Machine-learning estimates, not calculations

According to estimated r2SCAN, I_i, q = -1 in SiC (4H) has a hopping barrier for long-range diffusion of 1.34 eV.